Surrogate-model predictions

With surrogate r2SCAN+rVV10, we obtain for I4/mmm Mn2Au(001) on I4/mcm Hf2Ge(101) an interfacial work of separation of 3.19 J/m2. With surrogate r2SCAN+rVV10, we obtain for Na(110) on TiO2(110) (rutile structure) (remark: this method failed a lab check: a work of adhesion's change between two substrates) an interfacial work of separation of 1.61 J/m2. Calculations on Fm-3m Ni(110) on I4/mmm OsAl2(101) with surrogate r2SCAN+rVV10 (remark: this method failed a lab check: work of separation) yield an interfacial work of separation of 3.86 J/m2. Calculations on the WB2(0001)/AgCuS(001) interface with surrogate r2SCAN+rVV10 (remark: this method failed a lab check: work of separation) yield an interfacial work of separation of 3.53 J/m2.